Formula  Symmetry  Case  Method  Result
NaGaSn7  R3m  (10-11) facet  ML-r²SCAN  meta-GGA (r2SCAN) adsorption energy for *H -0.13 eV
Ni4O  R-3  (11-26) surface  ML-RPBE  RPBE-calculated nitrogen adsorption energy ΔE_N* -0.37 eV
ScFe3Ni4Ge  P3m1  (01-12) facet  ML-RPBE  DFT-RPBE CO adsorption energy -1.68 eV
CuAs2  P2_1/c  (100) facet  ML-RPBE  DFT-RPBE OH adsorption energy 0.50 eV
MnO2  I4/m  (001) surface  an ML model of the study of adsorption in HSE06 (starting from r2SCAN's structures)  E_ads of OH (HSE06) 1.39 eV
K2RuBr4Cl2  I4/mmm  (101) facet  ML-RPBE  DFT-RPBE OH adsorption energy 1.28 eV
Sb2ZrTaCo8  P3m1  (0001) facet  ML-RPBE  RPBE-calculated hydrogen adsorption energy ΔE_H* -0.48 eV
V2O5 (divanadium pentoxide)  Cmcm  (023) facet  ML-RPBE  RPBE-calculated hydrogen adsorption energy ΔE_H* -0.53 eV